KWTeO6 (#25) by ML-DFT-HSE06 → predicted band gap 0.73 eV
Ba2NI (#113) by ML-DD-r²SCANH with spin-orbit coupling → predicted band gap 2.32 eV